ML-r2SCAN gives LaIn2Te4 in P-3m1 an intraband plasma frequency of 2.05 eV.
ML-r²SCAN+rVV10 with HSE06 band edges predicts that hexagonal Mg(10$\bar{1}$0) on top of tetragonal AlInP$_{2}$(100) [zincblende (110)] (remark: this method failed a lab check) has an n-type barrier height of 0.96 eV.
ML-r²SCAN+U predicts that the (010) surface of RhCa$_{2}$SbO$_{6}$ in P2$_{1}$/c (from the bulk band edges) has a VBM depth below vacuum of 5.67 eV.
ML-r2SCAN gives CaAl2O4 in P63/mcm an ε$_{∞}$ of 3.00.